Approximate values from a learned model for possibly hypothetical materials.

## In5S6 [No. 12]
ML-r²SCAN+rVV10 results
hydrostatic bulk modulus: 57 GPa